At the ML-r²SCAN level, monoclinic Pt12RhSc2Sn6Zr6 (Pc) shows an enthalpy of formation of -1.07 eV per atom. According to ML-HSEsol, tetragonal ordered Mg0.2Hg0.8Te (I-4) has an enthalpy of formation of -0.38 eV per atom.